Calculated results with some random noise added

crystal, symmetry, system, method, remark, binding energy (positive if they attract) (Ga_Zr(+2) + Hf_Zr(0) → Ga_Zr–Hf_Zr(+2)) [eV]
monoclinic ZrO2, P21/c, Ga on Zr's site next to Hf on Zr's site, approximate HSE06, the host may rearrange around Ga_Zr–Hf_Zr(+2); the host may rearrange around Ga_Zr(+2), -0.05